Surrogate-model predictions

* TiAl<sub>3</sub> (101)/Ni<sub>3</sub>N (0001) interface: estimated r²SCAN+rVV10 work of separation W<sub>sep</sub> 4.3 J/m²
* Rh (111)/Ba<sub>3</sub>MgNb<sub>2</sub>O<sub>9</sub> (01-11) interface: estimated r²SCAN+rVV10 (remark: this method failed a lab check: work of separation) work of separation W<sub>sep</sub> 1.6 J/m²
* Im-3m Ta(110) on Pnma NiSi(001): estimated r²SCAN+rVV10 work of separation W<sub>sep</sub> 4.3 J/m²
* monoclinic MoO<sub>2</sub> (10-1)/MoN (10-11) interface: estimated r²SCAN+rVV10 work of separation W<sub>sep</sub> 2.8 J/m²
* BaSnO<sub>3</sub> (110)/FeSe<sub>2</sub> (101) interface: estimated r²SCAN+rVV10 work of separation W<sub>sep</sub> 1 J/m²
* Nb<sub>3</sub>Ge (110)/Cu<sub>2</sub>SnTe<sub>3</sub> (010) interface: estimated r²SCAN+rVV10 work of separation W<sub>sep</sub> 3.1 J/m²
* NaCl (110) covered by Pt<sub>3</sub>Sn (111): estimated r²SCAN+rVV10 (remark: this method failed a lab check: a work of adhesion's change between two substrates) work of separation W<sub>sep</sub> 0.5 J/m²
* AlO<sub>2</sub>H (100)/TaBO<sub>4</sub> (110) interface: estimated r²SCAN+rVV10 work of separation W<sub>sep</sub> 1 J/m²